Estimated by a model fitted to DFT

film of RuO₂(100) on LaH₂(111) | ML-predicted r2SCAN+rVV10 | interface separation energy: 4.4 J m-2
I4/mmm Y2BiO2(103) on R32 Ni3S2(01-12) | ML-predicted r2SCAN+rVV10 | interface separation energy: 1.7 J m-2
NaTaO₃(120) with a Pb(001) overlayer | ML-predicted r2SCAN+rVV10 (remark: this method failed a lab check: a work of adhesion's change between two substrates) | work of interfacial separation per unit area: 0.4 J m-2
film of Bi₂Ir₂O₇(100) on cubic NbN(100) | ML-predicted r2SCAN+rVV10 | interface separation energy: 2.6 J m-2
film of Au(111) on ZrRu(111) | ML-predicted r2SCAN+rVV10 | interface separation energy: 3.4 J m-2
film of Si(110) on NaCl(110) | ML-predicted r2SCAN+rVV10 | interface separation energy: 0.6 J m-2
P21/m ZrTe3(001) on P63/mmc InGaO3(11-20) | ML-predicted r2SCAN+rVV10 (remark: this method failed a lab check: work of separation) | interface separation energy: 0.4 J m-2
film of YB₁₂(110) on HfSi₂(010) | ML-predicted r2SCAN+rVV10 | interface separation energy: 3.5 J m-2
I4/mmm In(101) on Cmcm Zr3AlN(001) | ML-predicted r2SCAN+rVV10 | interface separation energy: 2.3 J m-2
film of TiGe₂(010) on NbP(101) | ML-predicted r2SCAN+rVV10 | interface separation energy: 2.6 J m-2
film of Na₂S(111) on BiOI(001) | ML-predicted r2SCAN+rVV10 | interface separation energy: 0.3 J m-2
film of RuAl(100) on YGe(001) | ML-predicted r2SCAN+rVV10 | interface separation energy: 4.2 J m-2
film of WSi₂(101) on MgB₄(001) | ML-predicted r2SCAN+rVV10 (remark: this method failed a lab check: work of separation) | interface separation energy: 3 J m-2
film of Ni₂B(101) on LiF(100) | ML-predicted r2SCAN+rVV10 (remark: this method failed a lab check: work of separation) | interface separation energy: 0.5 J m-2
film of V₃Si(100) on Cs₂ZrCl₆(100) | ML-predicted r2SCAN+rVV10 (remark: this method failed a lab check: work of separation) | interface separation energy: 0.4 J m-2
film of hexagonal NbN(101̄1) on TiSb₂(110) | ML-predicted r2SCAN+rVV10 | interface separation energy: 2.5 J m-2